CrCu14Te (space group P4/mmm) by ML-r²SCAN -> magnetization 0.011 T
MgSc3Ga2Co12Mo2 (space group Fm-3m) by ML-r²SCAN -> magnetization 0.546 T
Zr5Cu4Al (space group P4/mmm) by ML-r²SCAN -> magnetization 0.062 T
W3Au2Mn (space group P4/mmm) by ML-r²SCAN -> magnetization 0.002 T
Ta4Fe9Rh3W2 (space group P4/mmm) by ML-r²SCAN -> magnetization 0.026 T
La4ZnNiSb6Pt8Au2 (space group P-6m2) by ML-r²SCAN -> magnetization 0.022 T
Ga2Ni7 (space group C2/m) by ML-r²SCAN -> magnetization 0.227 T
Ti6Fe7Ga17 (space group Fm-3m) by ML-r²SCAN -> magnetization 0.035 T
Ti15IrO32 (space group C2) by ML-r²SCAN+U -> magnetization 0.017 T
LaFe3Pt2 (space group P6/mmm) by ML-r²SCAN -> magnetization 0.964 T
VRu2Ir (space group Imm2) by ML-r²SCAN -> magnetization 0.053 T
Li4Fe3Co3C6 (space group Pm) by ML-r²SCAN -> magnetization 0.002 T